Approximate values from a learned model for known or invented materials (not first-principles results).

- Ca2(O2)F5 (Cmmm, orthorhombic): ML-DFT (r2SCAN) electron effective mass 7.8 m_e
- CaGeTeS (P21/c, monoclinic), carriers: electrons: ML-HSE06 with spin-orbit coupling where it matters, over all directions electron effective mass 0.31 m_e
- Na2CaMg(PO4)2 (P21/c): ML-DFT (r2SCAN) electron effective mass 0.50 m_e
- BaGaF5 (C2/c, monoclinic): ML-DFT (r2SCAN) electron effective mass 0.59 m_e
- AcBiSiO5 (Pbca, orthorhombic): ML-DFT (r2SCAN) electron effective mass 1.07 m_e
- (NH4)2Zr7O15 (C2/c): ML-DFT (r2SCAN) electron effective mass 3.6 m_e
- CsTl2BrF2 (P21/m): ML-r2SCAN+rVV10 electron effective mass 0.73 m_e
- LiTiCuMoO5 (P-3m1, trigonal): ML-r2SCAN+U electron effective mass 1.68 m_e